Properties predicted by machine learning (not calculations).

ML-DFT-r2SCAN gives Sn<sub>2</sub>AlTi<sub>2</sub>ScN<sub>2</sub> (No. 8) an electrical resistivity at 300 K of 27 μΩ cm.
ML-DFT-PBEsol predicts that PdIrSn<sub>2</sub>PuTb (No. 107) has an electrical resistivity at 300 K of 100 μΩ cm.
ML-DFT-r2SCAN gives AgY (No. 62) an electrical resistivity at 300 K of 43 μΩ cm.
ML-DFT-r2SCAN predicts that Mn<sub>2</sub>ScLaSi<sub>2</sub> (No. 164) has an electrical resistivity at 300 K of 92 μΩ cm.
ML-DFT-r2SCAN predicts that Ce<sub>2</sub>NCl (No. 156) has an electrical resistivity at 300 K of 59 μΩ cm.
ML-DFT-r2SCAN gives Ti7GaBPd2AuN4 (P4/mmm) an electrical resistivity at 300 K of 43 μΩ cm.
ML-DFT-r2SCAN predicts that CuPdMg (No. 24) has an electrical resistivity at 300 K of 6 μΩ cm.
ML-DFT-r2SCAN gives CoC<sub>6</sub> (No. 166) an electrical resistivity at 300 K of 11 μΩ cm.
ML-PBEsol + spin-orbit coupling gives Pt<sub>4</sub>In<sub>3</sub>Si<sub>4</sub> (No. 217) an electrical resistivity at 300 K of 57 μΩ cm.
ML-DFT-r2SCAN gives Sc<sub>3</sub>SiO<sub>2</sub> (No. 71) an electrical resistivity at 300 K of 25 μΩ cm.
ML-PBEsol + spin-orbit coupling gives CrTe<sub>4</sub> (No. 124) an electrical resistivity at 300 K of 89 μΩ cm.
ML-PBEsol + spin-orbit coupling predicts that Mg2Co3Ga (R-3m) has an electrical resistivity at 300 K of 18 μΩ cm.
ML-DFT-r2SCAN predicts that AgNdP (No. 194) has an electrical resistivity at 300 K of 54 μΩ cm.
ML-PBEsol + spin-orbit coupling gives In<sub>3</sub>Po<sub>3</sub>As<sub>2</sub>Rh<sub>5</sub> (No. 65) an electrical resistivity at 300 K of 60 μΩ cm.
ML-DFT-r2SCAN gives ScDyAs<sub>2</sub> (No. 166) an electrical resistivity at 300 K of 22 μΩ cm.
ML-DFT-r2SCAN predicts that VMo<sub>2</sub>P<sub>5</sub>W (No. 111) has an electrical resistivity at 300 K of 37 μΩ cm.